Machine-learning estimates for real and hypothetical materials (not simulated directly)

Task: estimate the ML-RPBE result for the (0001) surface of ThMg2Ni9 [R-3m].
Answer: adsorption energy of OH by RPBE -1.0 eV